Q: What does ML-HSE give for a vacancy on the oxygen sublattice in B2O3 (Fdd2) (remark: further charges may be stable)?
A: The E(0/-) - E_VBM is 7.27 eV.

Task: estimate the ML-HSE result for Ga on Ca's site in Ca3Ga2Si3O12 (Ia-3d) (remark: further charges may be stable).
Answer: E(0/-) - E_VBM 4.92 eV

Task: estimate the ML-r2SCAN with HSE06 band edges result for Cl on O's site in Ca3ZrSi2O9 (P21/c) (remark: further charges may be stable).
Answer: E(0/-) - E_VBM 5.82 eV

Q: What does ML-HSE give for a vacancy on the phosphorus sublattice in BaGe2P2 (P42mc) (remark: further charges may be stable)?
A: The E(0/-) - E_VBM is 0.72 eV.

Q: What does ML-HSE give for hydrogen at an interstitial site in PbNaRbO3 (Cmcm) (remark: further charges may be stable)?
A: The E(0/-) - E_VBM is 2.54 eV.

Q: What does ML-r2SCAN with HSE06 band edges give for interstitial lithium in RuLiF6 (R-3) (remark: further charges may be stable)?
A: The E(0/-) - E_VBM is 3.79 eV.

Q: What does ML-r2SCAN with HSE06 band edges give for nitrogen incorporated on the oxygen sublattice in La2Si2O7 (P-1) (remark: further charges may be stable)?
A: The E(0/-) - E_VBM is 2.17 eV.

Task: estimate the ML-HSE result for Sb on Ge's site in Zn2GeSiP4 (I-4) (remark: further charges may be stable).
Answer: E(0/-) - E_VBM 1.90 eV

Q: What does ML-r2SCAN with HSE06 band edges give for Ag on Mg's site in AgMg2GaSe4 (I-42m) (remark: further charges may be stable)?
A: The E(0/-) - E_VBM is 0.91 eV.

Task: estimate the ML-r2SCAN+rVV10 with HSE06 band edges result for Al on Sn's site in SnS2 (P63mc) (remark: further charges may be stable).
Answer: E(0/-) - E_VBM 0.74 eV

Q: What does ML-r2SCAN with HSE06 band edges give for Al on Sn's site in SrSnO3 (I4/mcm) (remark: further charges may be stable)?
A: The E(0/-) - E_VBM is 1.10 eV.

Q: What does ML-DD-RSH-CAM give for a vacancy on the sulfur sublattice in beta-Ga2MnS4 (remark: further charges may be stable)?
A: The E(0/-) - E_VBM is 3.09 eV.

Task: estimate the ML-HSE result for silicon incorporated on the boron sublattice in AlCu2BS4 (I-4) (remark: further charges may be stable).
Answer: E(0/-) - E_VBM 2.46 eV

Task: estimate the ML-r2SCAN with HSE06 band edges result for nitrogen incorporated on the sulfur sublattice in NiFrSbS3 (P212121) (remark: further charges may be stable).
Answer: E(0/-) - E_VBM 1.14 eV

Task: estimate the ML-HSE result for Fe on Nb's site in Sr4Nb2O9 (P63/m) (remark: further charges may be stable).
Answer: E(0/-) - E_VBM 1.74 eV

Q: What does ML-HSE give for Be on In's site in Mg3In2N4 (Pnnm) (remark: further charges may be stable)?
A: The E(0/-) - E_VBM is 0.46 eV.